Calculated results with some random noise added

A complex of substitutional Ca on the Zr sublattice and a Ge atom occupying a Zr site in monoclinic ZrO2 was studied in approximate HSE06 (remark: the host may rearrange around Ca_Zr–Ge_Zr(0); the host may rearrange around Ca_Zr(0)), where its binding energy with pair and constituents neutral equals 0.74 eV.

P on the Si site paired with P replacing a Si atom in silicon was studied in approximate HSE06, where its position of the +1/0 level above the VBM equals 0.54 eV.

Within approximate HSE06, a nearest-neighbor pair of Cl at a C site and As at a Si site in 4H-SiC (space group P63mc) is found to have a 0/-1 ionization level above the VBM of 2.52 eV.

The Na_Ca-V_Ca complex in alpha-CaF2 was studied in approximate HSE06 (remark: Na_Ca–v_Ca(-3) may not be converged), where its E(-2/-3) − E_VBM equals 2.68 eV.

Within approximate HSE06, the V_O defect with an empty O lattice site as its nearest neighbour in theta-Al2O3 is found to have a binding energy (positive if they attract) (v_O(0) + v_O(0) → v_O–v_O(0)) of 0.4 eV.

Within approximate HSE06, one Ta atom in place of a host Hf atom next to Mg at a site normally held by Hf in Hf0.5Zr0.5O2 in hafnia's polar orthorhombic form, with Hf and Zr in alternate (001) planes is found to have an energy released by the reaction Mg_Hf(-1) + Ta_Hf(+1) → Mg_Hf–Ta_Hf(0) of 0.25 eV.

C on O's site next to Ca on Hf's site in monoclinic HfO2 was studied in approximate HSE06 (remark: the host may rearrange around C_O–Ca_Hf(+4); the host may rearrange around C_O(+6); C_O(+6) may not be converged), where its defect-pair binding energy for C_O(+6) + Ca_Hf(-2) → C_O–Ca_Hf(+4) equals 3.71 eV.

B on Ge's site next to interstitial Li in germanium was studied in approximate HSE06, where its binding energy (positive if they attract) (B_Ge(-1) + Li_i(+1) → B_Ge–Li_i(0)) equals -0.04 eV.

Within approximate HSE06, a vacant Ga site beside Cd at a Ga site in zinc-blende GaP (remark: Cd_Ga–v_Ga(0) can rearrange into a lower defect; the host may rearrange around Cd_Ga–v_Ga(0); Cd_Ga–v_Ga can rearrange into a lower defect; v_Ga can rearrange into a lower defect) is found to have a binding energy for all-neutral constituents of 2.11 eV.

Within approximate HSE06, the 1NN complex of substitutional Be on the B site with the Be-on-B substitution in bulk hexagonal BN is found to have a defect-pair binding energy for Be_B(-1) + Be_B(-1) → Be_B–Be_B(-2) of -1.71 eV.

Within approximate HSE06, a vacancy of O next to interstitial H in InGaZnO4 (space group P2/m) (an ordered alloy) is found to have a complex binding energy, v_O(0) + H_i(+1) → v_O–H_i(+1) of 1.11 eV.

A Mn_Ga substitution paired with substitutional Si on the Ga sublattice in wurtzite GaN was studied in approximate HSE06, where its binding energy (positive if they attract) (between neutral defects) equals 2.62 eV.

Substitutional Ta on the W site paired with a vacancy left by a missing Se atom at nearest-neighbour distance in bulk 2H-WSe2 was studied in approximate HSE06, where its Fermi-level-dependent binding energy at the valence band's top equals 0.19 eV.

B on the Si sublattice directly beside an empty N lattice site in β-Si3N4 was studied in approximate HSE06, where its complex binding energy for total charge 0 equals 3.19 eV.

Within approximate HSE06, the 1NN complex of B substituting for Si with the O_N substitutional defect in sinoite (Si2N2O) is found to have a binding energy of the complex formed via B_Si(0) + O_N(+1) → B_Si–O_N(+1) of 0.96 eV.

Within approximate HSE06, Na on Sr's site next to Na on Sr's site in tetragonal SrTiO3 (remark: sensitive to the host's soft mode; the perfect host can distort, which the reference lacks; the host may rearrange around Na_Sr–Na_Sr(0)) is found to have a 0/-2 transition level relative to the CBM (downward) of 2.4 eV.